Rough figures, taken from calculations and perturbed at random

Q: What does approximate HSE06 hybrid DFT give for Ar hopping between interstitial positions in β-Ga2O3 (q = 0)?
A: The migration barrier (along [0 1 0]) is 0.35 eV.

Q: What does approximate HSE06 hybrid DFT give for Zr migration by the interstitial mechanism in GeO2 (P42/mnm) (rutile, charge +4) (remark: In r2SCAN a form with the displaced host atom further from the guest, or the host further rearranged, lies up to 0.6 eV below the lowest compact form)?
A: The migration barrier (in all three dimensions) is 2.04 eV.